Machine-learning estimates, not calculations

Crystal	Theory	Remark	Work per unit area to separate the interface into two free surfaces [J/m2]
TiSi2(001) (Fddd)/Li2O(111) (Fm-3m)	ML-r²SCAN+rVV10	this method failed a lab check: work of separation	0.73
InP(110) (F-43m)/Sr2SnS4(100) (Ama2)	ML-r²SCAN+rVV10	-	0.56
Ti5Si4(001) (P4_12_12)/NbP(001) (I4_1md)	ML-r²SCAN+rVV10	-	4.24
Tc(0001) (P6_3/mmc)/Au(110) (Fm-3m)	ML-r²SCAN+rVV10	-	3.19